Ga(010) on WO3(010) (monoclinic tungsten trioxide structure)
functional: ML-r2SCAN+rVV10 with HSE06 band edges
electron injection barrier: -0.1 eV

Cu3Au(111) on C(111) (diamond structure)
functional: ML-r2SCAN+rVV10 with HSE06 band edges
electron injection barrier: 3.8 eV

amorphous Co59Fe22Al19 oxide
functional: ML-r2SCAN with HSE06's shift
remark: a learned potential made the glass; this method failed a lab check
estimated Tauc band gap: 3.8 eV

Ba$_{2}$GeO$_{4}$ (dibarium germanate) (Pnma)
functional: ML-HSE06, on the structure from r2SCAN0
high-frequency dielectric constant (HSE06): 3.3

amorphous Sn59Al24In13Ga4 oxide
functional: ML-r2SCAN+rVV10
remark: a learned potential made the glass
mass per unit volume: 6.0 g/cc

Y2FeRuC2 (P42/mcm), (211) surface
functional: ML-r2SCAN meta-GGA
WF: 3.2 eV

CoKIO$_{6}$ (P312)
functional: ML-r2SCAN+U
estimated VBM–CBM gap: 1.7 eV

GaAs$_{0.5}$P$_{0.4375}$Sb$_{0.0625}$/In$_{0.75}$Ga$_{0.25}$As heterojunction, pseudomorphic on GaAs(110)
functional: ML-HSE06 with spin–orbit coupling
remark: this method failed a lab check
valence-band offset (GaAs$_{0.5}$P$_{0.4375}$Sb$_{0.0625}$ minus In$_{0.75}$Ga$_{0.25}$As): -0.4 eV

Al$_{4}$MgY$_{5}$ (P4/mmm)
functional: ML-r2SCAN meta-GGA
B$_{0}$: 60 GPa

SrYAgSeS2 (Cmcm)
functional: ML-r2SCAN and r2SCAN+rVV10
ε$_{inf}$: 6.0

Rh(111) on LiAlO2(100) (γ-LiAlO2 structure)
functional: ML-r2SCAN+rVV10 with HSE06 band edges
electron injection barrier: 2.7 eV

a-Al$_{2}$O$_{3}$–PtIr interface
functional: ML-r2SCAN meta-GGA
remark: a learned potential made the glass; this method failed a lab check
Φ$_{m}$,eff: 5.2 eV

Sn$_{3}$PbSe$_{4}$ (Pm), (001) face
functional: ML-r2SCAN meta-GGA
ionisation energy: 4.7 eV

ZnMnCa (Pnma)
functional: ML-r2SCAN meta-GGA
modulus of rigidity (G): 28 GPa

melt-quenched amorphous (MgO)$_{0.46}$(TiO$_{2}$)$_{0.32}$(SiO$_{2}$)$_{0.22}$
functional: ML-r2SCAN meta-GGA
remark: a learned potential made the glass
static dielectric constant ε$_{0}$: 13

NbAs(101) on a Sr$_{2}$GeSe$_{4}$(010) substrate
functional: ML-r2SCAN+rVV10 with HSE06 band edges
remark: this method failed a lab check
electron injection barrier: 0.7 eV